Machine-learning estimates, not calculations

Crystal & Method & Remark & Work of separation [J/m^2] \\
\hline
tetragonal Sn (110)/tetragonal NbP (001) junction & surrogate r2SCAN+rVV10 & - & 2.98 \\
fcc Pt (110)/rhombohedral NaHoS$_2$ (0001) junction & surrogate r2SCAN+rVV10 & this method failed a lab check: work of separation & 1.28 \\
hexagonal TaSi$_2$ (10$\bar{1}$0)/half-Heusler YPtSb (110) junction & surrogate r2SCAN+rVV10 & this method failed a lab check: work of separation & 2.78 \\
I4/mmm SnF4(001) on P-421m BaTe3(001) & surrogate r2SCAN+rVV10 & - & 0.2 \\
orthorhombic Pb$_3$O$_4$ (100)/orthorhombic Si$_2$N$_2$O (110) junction & surrogate r2SCAN+rVV10 & - & 1.65 \\
monoclinic TaSb$_2$ (001)/rhombohedral Y$_2$C (0001) junction & surrogate r2SCAN+rVV10 & - & 2.26 \\
α-Ga (111)/cubic Ir$_3$Ge$_7$ (110) junction & surrogate r2SCAN+rVV10 & - & 2.1 \\
L21 Co$_2$MnAl (110)/orthorhombic NiGe (101) junction & surrogate r2SCAN+rVV10 & - & 3.36 \\
R-3 Mo3Te4(11-20) on P63/mmc Zr(0001) & surrogate r2SCAN+rVV10 & - & 2.18 \\
R3m GeTe(11-20) on P21/m TiS3(001) & surrogate r2SCAN+rVV10 & - & 0.35 \\
cubic TiIr$_3$ (111)/rhombohedral GaF$_3$ (01$\bar{1}$2) junction & surrogate r2SCAN+rVV10 & this method failed a lab check: work of separation & 0.91 \\
bcc Li (110)/wurtzite-derived Mg$_2$PN$_3$ (100) junction & surrogate r2SCAN+rVV10 & this method failed a lab check: work of separation & 1.21 \\
CsCl-type LiTl (100)/cubic CoAl (100) junction & surrogate r2SCAN+rVV10 & - & 2.92 \\
P-3m1 PtTe2(0001) on Pnma BaCO3(100) & surrogate r2SCAN+rVV10 & this method failed a lab check: work of separation & 0.29 \\
tetragonal NbAs (101)/hexagonal MgB$_2$ (10$\bar{1}$1) junction & surrogate r2SCAN+rVV10 & - & 2.06 \\
P63mc MoN(10-10) on Fm-3m MgS(100) & surrogate r2SCAN+rVV10 & this method failed a lab check: work of separation & 1 \\
zinc-blende AlSb (100)/rhombohedral CuAlO$_2$ (11$\bar{2}$0) junction & surrogate r2SCAN+rVV10 & - & 1.15 \\
tetragonal CoPt (101)/tetragonal Hf$_2$Ge (211) junction & surrogate r2SCAN+rVV10 & - & 3.96 \\
cubic AuZn (100)/fcc Rh (111) junction & surrogate r2SCAN+rVV10 & - & 3.7 \\
R-3m Ge4As2Te7(0001) on Fm-3m Tl2PtCl6(111) & surrogate r2SCAN+rVV10 & - & 0.37 \\
rhombohedral Sb (0001)/tetragonal Ba$_4$As$_2$O (110) junction & surrogate r2SCAN+rVV10 & this method failed a lab check: work of separation & 0.38 \\
I41/amd Mo2N(101) on Pm-3m LaMg(111) & surrogate r2SCAN+rVV10 & - & 3.19 \\
cubic TiIr$_3$ (110)/cubic HfRu (110) junction & surrogate r2SCAN+rVV10 & - & 5.11 \\
Fm-3m Co(110) on Fm-3m Ni(111) & surrogate r2SCAN+rVV10 & - & 3.88 \\
Cmcm ZrGe2(010) on R-3m CsICl2(01-12) & surrogate r2SCAN+rVV10 & this method failed a lab check: work of separation & 1.6 \\
rhombohedral Bi (01$\bar{1}$2)/monoclinic LaVO$_4$ (010) junction & surrogate r2SCAN+rVV10 & this method failed a lab check: work of separation & 0.26 \\
Cmce CoGe2(110) on Pm-3m ThTe(111) & surrogate r2SCAN+rVV10 & - & 2.95 \\
CuAu (101)/Ti$_2$N (101) (anti-rutile structure) & surrogate r2SCAN+rVV10 & this method has passed no lab check, and failed one on pairs that react & 2.79 \\
orthorhombic Ir$_3$Si$_4$ (100)/hexagonal Zr (0001) junction & surrogate r2SCAN+rVV10 & - & 4.24 \\
rhombohedral ZnTiO$_3$ (0001)/cubic InAs (111)A junction & surrogate r2SCAN+rVV10 & - & 0.91 \\
cubic SnF$_3$ (110)/rhombohedral Sr$_2$NI (10$\bar{1}$4) junction & surrogate r2SCAN+rVV10 & - & 0.78 \\
hexagonal MgB$_2$ (0001)/C15 PrMg$_2$ (111) junction & surrogate r2SCAN+rVV10 & - & 4.07 \\